Surrogate-model predictions

crystal, space group, system, functional, activation energy for migration [eV]
SiC, P63mc, "hafnium migration by the vacancy mechanism, 4H, on C's site, paired with a vacancy of C, charge -2", ML-estimated HSE06, 4.46